Surrogate-model predictions

* Hf0.5Zr0.5O2 in hafnia's polar orthorhombic form, with Hf and Zr in alternate (001) planes, complex of iron replacing a zirconium atom and interstitial sodium: estimated HSE06 (remark: shallow levels aren't counted) -2/-3 level below the conduction band minimum 0.21 eV
* monoclinic HfO2 (P21/c), substitutional In on the Hf site directly beside an extra C atom between lattice sites: surrogate HSE06 (remark: shallow levels aren't counted) 0/-1 level below the conduction band minimum 2.3 eV
* wurtzite GaN, nearest-neighbor pair of an extra, interstitial carbon atom and the gallium vacancy: ML-HSE06 (remark: shallow levels aren't counted) depth of the +2/+1 level below the CBM 2.82 eV